# Approximate values from a learned model for known or invented materials (not first-principles results)

TiTe2(0001) covered by Na(110); ML-r2SCAN+rVV10 (remark: this method failed a lab check); work of separation 1.0 J/m²